# Neural-network predictions for materials that may not exist (not simulated directly)

LaN(100) [Fm-3m]/NaErS2(10-14) [R-3m] junction, lattice match 2 by ML-r²SCAN+rVV10 (remark: this method failed a lab check) => work of separation 0.94 J/m²
YScO3(001) [Pnma]/As2Se3(010) [P2_1/c] junction, lattice match 2 by ML-r²SCAN+rVV10 (remark: this method failed a lab check) => work of separation 0.54 J/m²
AlInP2(112) [P-4m2] [zincblende (110)]/Ba5Ta4O15(0001) [P-3m1] junction by ML-r²SCAN+rVV10 (remark: this method failed a lab check) => work of separation 0.37 J/m²
P41212 SiO2(100) on Cmcm InBr(010), fit 2 by ML-r²SCAN+rVV10 (remark: this method failed a lab check) => work of separation 1.38 J/m²
Si(100) [Fd-3m]/Y3TaO7(010) [C222_1] junction by ML-r²SCAN+rVV10 (remark: this method failed a lab check) => work of separation 1.37 J/m²
Fm-3m MnS(100) on Fm-3m Cu(111) by ML-r²SCAN+rVV10 (remark: this method failed a lab check) => work of separation 1.45 J/m²
Mo3Al2C(110) [P4_132]/ZnSe(110) [F-43m] junction by ML-r²SCAN+rVV10 (remark: this method failed a lab check) => work of separation 1.57 J/m²
GaP(100) [F-43m]/PbTi3O7(100) [P2_1/m] junction by ML-r²SCAN+rVV10 (remark: this method failed a lab check) => work of separation 0.94 J/m²
KF(100) [Fm-3m]/Pt(100) [Fm-3m] junction by ML-r²SCAN+rVV10 (remark: this method failed a lab check) => work of separation 0.61 J/m²
Fm-3m GdSb(100) on P4/mbm YB4(110) by ML-r²SCAN+rVV10 (remark: this method failed a lab check) => work of separation 1.84 J/m²
Nb5N6(0001) [P6_3/mcm]/Ba2BiSbO6(01-12) [R-3] junction by ML-r²SCAN+rVV10 (remark: this method failed a lab check) => work of separation 2.09 J/m²
Mg(0001) [P6_3/mmc]/Cr3C2(001) [Pnma] junction by ML-r²SCAN+rVV10 (remark: this method failed a lab check) => work of separation 2.49 J/m²
Co2MnAl(100) [Fm-3m]/AgScO2(01-12) [R-3m] junction by ML-r²SCAN+rVV10 (remark: this method failed a lab check) => work of separation 1.98 J/m²
Pmc21 AlGaN2(010) [wurtzite (10-10)] on I4/mmm Sm2O2Te(102) by ML-r²SCAN+rVV10 (remark: this method failed a lab check) => work of separation 1.22 J/m²
SnTe(100) [Fm-3m]/Ga2O3(0001) [R-3c] junction by ML-r²SCAN+rVV10 (remark: this method failed a lab check) => work of separation 0.78 J/m²
KMnF3(110) [Pm-3m]/Ta2GaC(0001) [P6_3/mmc] junction by ML-r²SCAN+rVV10 (remark: this method failed a lab check) => work of separation 1.87 J/m²
Y6WO12(11-20) [R-3]/CuInSe2(103) [I-42d] junction by ML-r²SCAN+rVV10 (remark: this method failed a lab check) => work of separation 1.07 J/m²
Nb5B6(010) [Cmmm]/AlAs(111)A [F-43m] junction, lattice match 3 by ML-r²SCAN+rVV10 (remark: this method failed a lab check) => work of separation 2.94 J/m²
ErAuSn(100) [F-43m]/GeTe(11-20) [R3m] junction by ML-r²SCAN+rVV10 (remark: this method failed a lab check) => work of separation 1.23 J/m²
P4/mmm TiAlN2(001) [rock salt (100)] on Pca21 HfO2(110), fit 3 by ML-r²SCAN+rVV10 (remark: this method failed a lab check) => work of separation 2.07 J/m²
P21/m MoTe2(001) on Fddd SrN6(001) by ML-r²SCAN+rVV10 (remark: this method failed a lab check) => work of separation 0.21 J/m²
Cmce CoGe2(110) on Fd-3m Ge(100) by ML-r²SCAN+rVV10 (remark: this method failed a lab check) => work of separation 2.18 J/m²
P-3m1 HfS2(0001) on Fd-3m Si(111) by ML-r²SCAN+rVV10 (remark: this method failed a lab check) => work of separation 0.96 J/m²
FeAl3Si2(001) [Pbcn]/MgF2(100) [P4_2/mnm] junction by ML-r²SCAN+rVV10 (remark: this method failed a lab check) => work of separation 0.65 J/m²